This document contains no calculations or measurements, only machine-learned estimates of what each named method would give. Some random noise has been added.

The ML-HSE06 result for the neutral-pair binding energy of a complex of the Fe_i defect and the Ni interstitial at nearest-neighbour separation in zinc-blende InP is about 1.07 eV.
System: a single Cl adatom immediately neighbouring C at a site normally held by S in monolayer MoS2; functional: ML-HSE06; binding energy (drop in energy from two distant neutral defects to one neutral pair): about 2.70 eV.
The pairing energy (isolated neutral defects minus neutral pair, positive if bound) that ML-HSE06 assigns to Cu at a site normally held by Al and a single Cr interstitial side by side in AlAs (F-43m) is 2.78 eV.
With ML-HSE06, the defect-defect binding energy for the C_O substitutional defect with the Zr_i defect as its nearest neighbour in Sc2O3 (Ia-3) (remark: all defects neutral) is about 6.07 eV.
With the ML-HSE06 functional, the pair binding strength (energy by which the neutral pair lies below its separate neutral constituents) for one Zr atom adsorbed on the sheet with substitutional Ni on the Te site as its nearest neighbour in monolayer MoTe2 works out to about 1.9 eV.
